Task: estimate the ML-r2SCAN+rVV10 result for VN(100)/1L ZrS₂.
Answer: unrelaxed work of separation 0.86 J/m²

Task: estimate the ML-r²SCAN result for Mn₃NiAl₄ in Pmmm.
Answer: plasma frequency 3.32 eV

Q: What does ML-r2SCAN+rVV10 give for Ge3C2Se in Imm2?
A: The bulk modulus is 93 GPa.

Q: What does an ML model of a dielectric-dependent hybrid with spin–orbit coupling give for the β-Ga₁.₅Al₀.₅O₃/β-In₀.₅Al₁.₅O₃ interface, strained to β-Al₀.₂₅Ga₁.₇₅O₃ (010) (remark: this method failed a lab check)?
A: The hole barrier from the first layer into the second is 0.31 eV.